A fitted model's guesses:

We ran ML-r2SCAN on Mg6VS16 (space group Fm-3m) and found that its E_form is -0.84 eV atom⁻¹. We ran ML-r2SCAN on Sn3Ni6Gd2La4 (space group Cmc21) and found that its E_form is -0.52 eV atom⁻¹.